Sb2Se3(100) on Ag2BaGeS4(001), fit 2 was studied in ML-r²SCAN+rVV10 with HSE06 band edges, where its valence-band offset (Sb2Se3 minus Ag2BaGeS4) equals -0.4 eV.
InSe(0001) [P63/mmc] on 6H SiC(0001)A, fit 2 was studied in ML-r²SCAN+rVV10 with HSE06 band edges, where its valence-band offset (InSe minus SiC) equals 0.9 eV.
Within ML-r²SCAN+rVV10 with HSE06 band edges, F-43m SiGe(110) on Fm-3m BaF2(110) is found to have a valence-band offset (SiGe minus BaF2) of 5.8 eV.
Within ML-r²SCAN+rVV10 with HSE06 band edges, Ca2Ge(100) on BaAl2O4(0001) is found to have a valence-band offset (Ca2Ge minus BaAl2O4) of 4.9 eV.
Within ML-r²SCAN+rVV10 with HSE06 band edges, LiZnP(110) on Ag2GeO3(001) is found to have a valence-band offset (LiZnP minus Ag2GeO3) of 1.0 eV.
Within ML-r²SCAN+rVV10 with HSE06 band edges, CaF2(110) on Ca3BN3(110) is found to have a valence-band offset (CaF2 minus Ca3BN3) of -6.3 eV.
Within ML-r²SCAN+rVV10 with HSE06 band edges, t-HfO2(101) on ZnTe(110) is found to have a valence-band offset (HfO2 minus ZnTe) of -3.2 eV.
Within ML-r²SCAN+rVV10 with HSE06 band edges, Ba2Bi2O5(100) on SnTe(110) is found to have a valence-band offset (Ba2Bi2O5 minus SnTe) of -2.4 eV.